A fitted model's guesses for known or invented materials (not calculations).

| crystal | symmetry | case | method | E_form [eV] |
|---|---|---|---|---|
| hexagonal Mn4GaGeN2 | P-6m2 | Vac(N)^{0}, N-rich | ML-r2SCAN | 1.33 |